Rough figures, taken from calculations and perturbed at random

A Sn atom occupying a Hf site beside Sn at a Hf site in monoclinic HfO2 was studied in approximate HSE06, where its thermodynamic charge transition level (+1/0) from the valence band equals 0.34 eV.
Vanadium (V, which isn't a vacancy) on Si's site next to a vacancy of C in 4H-SiC (space group P63mc) was studied in approximate DFT-HSE06, where its binding energy E_b (positive = bound) for neutral pair from neutral constituents equals 1.99 eV.
The nearest-neighbour configuration of P on the Si sublattice and a single Si vacancy in zinc-blende SiGe (space group F-43m) (an ordered alloy) was studied in approximate HSE06 (remark: P_Si–v_Si(+1) can rearrange into a lower defect; P_Si–v_Si can rearrange into a lower defect), where its ε(+1/0) above the valence band maximum equals 0.22 eV.
Within approximate HSE06, a nearest-neighbor pair of substitutional antimony on the germanium sublattice and a nitrogen atom occupying a germanium site in germanium is found to have a binding energy for E_F pinned at the valence band's top of 0.19 eV.
Within approximate HSE06, substitutional O on the N site with C at a site normally held by Si as its nearest neighbour in beta-Si3N4 (remark: some electrons of C_Si–O_N(-3) may be the host's own; C_Si–O_N(-7) can rearrange into a lower defect; the host may rearrange around C_Si–O_N(-7); C_Si–O_N(-7) may not be converged; some electrons of C_Si–O_N(-7) may be the host's own) is found to have a location of ε(-3/-7) above the valence band edge of 6.2 eV.
Within approximate HSE06, interstitial fluorine next to a H_i interstitial in wurtzite GaN (space group P63mc) (remark: F_i–H_i can rearrange into a lower defect) is found to have a ε(+1/0) − E_V of -0.32 eV.
Within approximate HSE06, the nearest-neighbour configuration of the N_O substitutional defect and a vacancy left by a missing O atom in C-type Y2O3 is found to have a binding energy for E_F pinned at the conduction band's bottom of -0.13 eV.
A complex of selenium in place of one silicon atom and an oxygen interstitial in silicon was studied in approximate HSE06, where its binding energy (positive if they attract) (Se_Si(+2) + O_i(0) → Se_Si–O_i(+2)) equals 0.53 eV.
Within approximate HSE06, N on Se's site next to a vacancy of Se in 2H-WSe2 is found to have a binding energy of the neutral pair of 0.96 eV.
The Ga_Al-H_i complex in θ-Al2O3 (space group C2/m) was studied in approximate HSE06, where its binding energy (Fermi level at the conduction band's bottom) equals 0.01 eV.
Within approximate HSE06, Hf replacing an Al atom next to a vacant Al site in rhombohedral LaAlO3 (remark: the host may rearrange around Hf_Al–v_Al(+2); the host may rearrange around v_Al(+2); a lower state of v_Al(+2) may be missing) is found to have a Fermi-level-dependent binding energy at the valence band's top of -0.47 eV.
Within approximate r2SCAN, Ag migration by the vacancy mechanism in Rh (space group Fm-3m) (fcc, on Rh's site, paired with a vacancy of Rh) is found to have an energy barrier for diffusion (excluding formation) (in all three dimensions) of 1.84 eV.
Within approximate r2SCAN, vacancy-mediated fluorine diffusion in ZrO2 (space group P21/c) (monoclinic, on O's site, paired with a vacancy of O, charge +3) (remark: The guest and the vacancy have formal charges of one sign, so they may repel, and be kept together only by the definition) is found to have a migration barrier (within the (1 0 0) plane) of 1.55 eV.
Mn in interstitial configuration with charge +1 in GaAs (zinc-blende, unpaired electrons: 4) was studied in approximate HSE06, where its migration enthalpy (in all three dimensions) equals 0.83 eV.
Within approximate r2SCAN, K migration by the interstitial mechanism in HfSiO4 (space group I41/amd) (zircon-type, charge +1) is found to have a diffusion barrier (along [0 0 1]) of 0.08 eV.
The nearest-neighbour configuration of a vacancy left by a missing P atom and a single Si atom replacing Ga in zinc-blende GaP (space group F-43m) was studied in approximate HSE06 (remark: Si_Ga–v_P can rearrange into a lower defect), where its ε(0/-1) above the valence band maximum equals 1.78 eV.
Within approximate HSE06, substitutional N on the O site next to one Zr atom in place of a host La atom in A-type La2O3 (remark: the host may rearrange around N_O–Zr_La(+5); N_O–Zr_La(+5) may not be converged) is found to have a +5/+3 level relative to the VBM of 1.78 eV.
Within approximate HSE06, an Al atom occupying a Ga site next to a F atom at an interstitial site in crystalline InGaZnO4, with Ga and Zn ordered in rows (remark: Al_Ga–F_i can rearrange into a lower defect; F_i can rearrange into a lower defect) is found to have a binding energy (Fermi level at the conduction band's bottom) of 0.28 eV.
Ga on Si's site next to Sn on Si's site in quartz (SiO2) (space group P3221) was studied in approximate HSE06 (remark: the host may rearrange around Ga_Si–Sn_Si(+1)), where its equilibrium binding energy at the valence band's top equals -0.26 eV.
A Zr_Sc substitution beside substitutional F on the O sublattice in cubic Sc2O3 (space group Ia-3) was studied in approximate HSE06, where its ε(0/-1) referenced to the valence band edge equals 5.77 eV.
A complex of the C_N substitutional defect and the H interstitial at nearest-neighbour separation in bulk hexagonal BN was studied in approximate HSE06, where its energy gain upon C_N(-1) + H_i(+1) → C_N–H_i(0) equals 3.12 eV.
Si substituting for Hf with C occupying one O site as its nearest neighbour in Hf0.5Zr0.5O2 in hafnia's polar orthorhombic form, with Hf and Zr in alternate (001) planes was studied in approximate HSE06 (remark: the host may rearrange around C_O–Si_Hf(+6); C_O–Si_Hf(+6) may not be converged; the host may rearrange around C_O(+6); C_O(+6) may not be converged), where its reaction energy gain for C_O(+6) + Si_Hf(0) → C_O–Si_Hf(+6) equals 2.42 eV.
Ga substituting for In and C substituting for O on neighbouring sites in bixbyite In2O3 was studied in approximate HSE06, where its fixed-charge binding energy for C_O(+2) + Ga_In(0) → C_O–Ga_In(+2) equals 1.32 eV.
Within approximate HSE06, the S_C-Sn_C pair in C (space group Fd-3m) (remark: S_C–Sn_C(0) has rearranged away from the named sites; the host may rearrange around S_C–Sn_C(0); S_C–Sn_C(0) may not be converged) is found to have a binding energy (positive if they attract) (S_C(0) + Sn_C(0) → S_C–Sn_C(0)) of 0.04 eV.